Estimates, from a fitted model

ML-estimated lattice constant c [ångströms]:
Au3C6CdKO6 (space group P312) | 8.89
Sc5.4Lu0.6IrRh2 (space group P-62m) | 6.18
Ag3Ni7 (space group P63/mmc) | 10.41
Ba3Ta2Cd0.53Ni0.47O9 (space group P-3m1) | 9.21
Al4Ce2FeMg2 (space group I4/mmm) | 8.88
DyRbSe2 (space group R-3m) | 24.61
Pr2S2Se (space group I4/mmm) | 12.35
As2H2HfO6 (space group P-3m1) | 7.20
CoCu2GeSe4 (space group I-42m) | 10.79
EuS2 (space group I4/mcm) | 7.14
PrPdAl3 (space group I4mm) | 12.16
NdSnIr (space group P-62m) | 3.987
Na2Ti2As1.9P0.1O (space group I4/mmm) | 15.90
Ba3Dy1.8Bi0.2O5Cl2 (space group I4/mmm) | 22.84
Cr2I9Tl3 (space group P63/mmc) | 13.31
CaLa4OS6 (space group P63mc) | 8.83